Surrogate-model predictions for possibly hypothetical materials

Task: estimate the ML-hybrid DFT (HSE06) result for ZrZnO3 (R-3c).
Answer: birefringence Δn 0.042

Task: estimate the ML-DFT (r2SCAN) result for Tl2MgTeO6 (R3).
Answer: birefringence Δn 0.074

Task: estimate the ML-hybrid DFT (HSE06) result for MgSeO4 (P63).
Answer: birefringence Δn 0.016

Q: What does ML-r²SCAN+U and HSE06 give for CoCa2BaF8 (P2/m)?
A: The birefringence Δn is 0.017.

Q: What does ML-HSEsol, of the electrons alone, at long wavelengths give for Ti2Na3O10 (Pmn21)?
A: The birefringence Δn is 0.127.

Task: estimate the ML-DFT (r2SCAN) result for Ca3HgTe4 (Pmn21).
Answer: birefringence Δn 0.048

Q: What does ML-HSEsol, of the electrons alone, at long wavelengths give for CuY2RbS4 (P1)?
A: The birefringence Δn is 0.180.

Q: What does ML-hybrid DFT (HSE06) give for ZrSr6O8 (Fm-3m)?
A: The birefringence Δn is 0.000.

Q: What does ML-r²SCAN+U and HSE06 give for CoMn2PbO4 (Cm)?
A: The birefringence Δn is 0.179.

Q: What does ML-r²SCAN, of the electrons alone, at long wavelengths give for SrCaCl4 (Cm)?
A: The birefringence Δn is 0.029.

Task: estimate the ML-hybrid DFT (HSE06) result for InCs2S4 (Pnma).
Answer: birefringence Δn 0.122

Task: estimate the ML-hybrid DFT (HSE06) result for UKO3Br (P21/m).
Answer: birefringence Δn 0.207

Q: What does ML-r²SCAN and HSE06 give for PtRuY2F12 (P-1)?
A: The birefringence Δn is 0.060.

Q: What does ML-hybrid DFT (HSE06) give for As4C3 (Pnma)?
A: The birefringence Δn is 0.280.

Task: estimate the ML-DFT (r2SCAN) result for PdHfO4 (I41md).
Answer: birefringence Δn 0.195

Q: What does ML-hybrid DFT (HSE06) give for MnNi2F6 (I-43m)?
A: The birefringence Δn is 0.003.

Q: What does ML-r²SCAN and HSE06 give for Zn2GdC2O6F3 (Pbcn)?
A: The birefringence Δn is 0.084.

Task: estimate the ML-DFT (r2SCAN) result for Li2Al2TiSi3O12 (P21).
Answer: birefringence Δn 0.047

Q: What does ML-r²SCAN+U give for AlTcO4 (C2/m)?
A: The birefringence Δn is 0.832.

Q: What does ML-PBE0, of the electrons alone, at long wavelengths give for PaLuRa2O6 (Fm-3m)?
A: The birefringence Δn is 0.000.

Task: estimate the ML-HSEsol, of the electrons alone, at long wavelengths result for AlInSn2As8 (Pm).
Answer: birefringence Δn 0.235

Task: estimate the ML-r²SCAN, of the electrons alone, at long wavelengths result for AgLaO2 (C2/c).
Answer: birefringence Δn 0.064

Task: estimate the ML-r²SCAN0, of the electrons alone, at long wavelengths result for ZrPt2O6 (I41/amd).
Answer: birefringence Δn 0.159

Task: estimate the ML-DFT (r2SCAN) result for BaGaBiO4 (Imma).
Answer: birefringence Δn 0.115

Q: What does ML-hybrid DFT (HSE06) give for Al2Fr2O3F2 (C2/m)?
A: The birefringence Δn is 0.027.

Q: What does ML-r²SCAN and r²SCAN+rVV10 give for ScBiTe3 (Pnma)?
A: The birefringence Δn is 0.406.

Q: What does ML-PBEsol+U give for ordered Ba0.5Sr0.5HfCrO6 (R3)?
A: The birefringence Δn is 0.061.

Task: estimate the ML-hybrid DFT (HSE06) result for ordered BaTe1.5S0.5 (P1).
Answer: birefringence Δn 1.075

Task: estimate the ML-DFT (r2SCAN) result for Pb2Nb3SeF14 (P1).
Answer: birefringence Δn 0.123

Q: What does ML-hybrid DFT (HSE06) give for Ga3BN4 (I422)?
A: The birefringence Δn is 0.023.

Q: What does ML-hybrid DFT (HSE06) give for YZn2MoO6 (C2/m)?
A: The birefringence Δn is 0.149.

Q: What does ML-r²SCAN, of the electrons alone, at long wavelengths give for Tc6NbCa3Li5O19 (P1)?
A: The birefringence Δn is 0.403.